Estimated by a model fitted to DFT

Q: What does ML-predicted r2SCAN+rVV10 give for tetragonal Ca4As2O(101) with a CsCl-type NdZn(111) overlayer (remark: this method failed a lab check: work of separation)?
A: The work of separation is 1.4 J/m2.